About these data: all values are estimated by a machine-learned model of the named method and are neither calculated nor measured. Some random noise has been added.

In the surrogate r2SCAN description of the Zn/SiGe(001) interface with a single vanadium interstitial (remark: an idealized interface), the minimum segregation energy (interface minus semiconductor interior, at the most favourable site) is -1.8 eV.
With surrogate r2SCAN, the bulk-to-interface transfer energy (dopant energy at the best interface site minus that in the semiconductor) for Sb occupying one Si site at the junction of Ni3Ge and Si(001) (remark: an idealized interface) is -0.7 eV.
For the Zr interstitial at the interface of Si(001) with an overlayer of ScAs (remark: an idealized interface), the minimum segregation energy (interface minus semiconductor interior, at the most favourable site) at the surrogate r2SCAN level of theory is -1.24 eV.
Surrogate r2SCAN puts the bulk-to-interface segregation energy for the Mo3Si (A15)/SiGe(110) heterointerface hosting the As_Si substitutional defect (remark: an idealized interface) at about -0.7 eV.
The surrogate r2SCAN prediction for the interface segregation energy (referenced to the dopant inside the semiconductor, negative if the best interface site attracts it) of a single Ti interstitial at the interface of PtGa2 on Si(111) (remark: an idealized interface) is -2.1 eV.
According to surrogate r2SCAN, the bulk-to-interface segregation energy for interstitial Hf at the junction of NbGe2 and Si(001) (remark: an idealized interface) equals -3.0 eV.
Going by surrogate r2SCAN, the segregation energy per atom (most stable interface position minus a position inside the semiconductor) for the Hf5Si3/Si(111) interface with a single Hf interstitial (remark: an idealized interface) should be -2.75 eV.
Evaluating the segregation energy (energy change on moving the dopant from inside the semiconductor to its most stable interface site) for substitutional Te at the Si(001) face beneath a layer of amorphous TiO2 (remark: an idealized interface; a learned potential made the glass) with surrogate r2SCAN gives -1.2 eV.
